# Learned estimates of DFT results for possibly hypothetical materials

Co<sub>8</sub>Nb<sub>3</sub>Hf [R3m] / ML-DFT-r2SCAN / rms band velocity at the Fermi level: 2.0 ×10⁵ m/s